Machine-learning estimates, not calculations

Cr (110) (Im-3m) on top of ScB$_{12}$ (110) (Fm-3m) by surrogate r²SCAN+rVV10 => work of separation 5.32 J/m²
CuAl$_{2}$ (211) (I4/mcm) on top of MoO$_{2}$ (010) (P2$_{1}$/c) by surrogate r²SCAN+rVV10 => work of separation 1.76 J/m²
PbTiO$_{3}$ (100) (P4mm) on top of ThCl$_{4}$ (100) (I4$_{1}$/amd) by surrogate r²SCAN+rVV10 => work of separation 0.24 J/m²
RuAl (110) coating on TaSi$_{2}$ (11−21) by surrogate r²SCAN+rVV10 (remark: this method has passed no lab check, and failed one on pairs that react) => work of separation 4.02 J/m²